Compound  Functional  Interface energy [J/m2]
PtSn on In2AsP(110)  ML-r2SCAN meta-GGA  0.7
ZrAl3 on top of Ga2AsSb(001)  ML-r2SCAN meta-GGA  0.9
Ru on top of c-BN(110)  ML-r2SCAN meta-GGA  4.4
LaH2 on 4H-SiC(000-1)  ML-r2SCAN meta-GGA  1.6
RhO2 on top of BP(001)  ML-r2SCAN meta-GGA  -2.9
ScNiGa2 on top of InAlP2(001)  ML-r2SCAN meta-GGA  0.1
ErH2 on top of Ga2AsSb(110)  ML-r2SCAN meta-GGA  0.2
TiB2 on top of c-BN(001)  ML-r2SCAN meta-GGA  3.7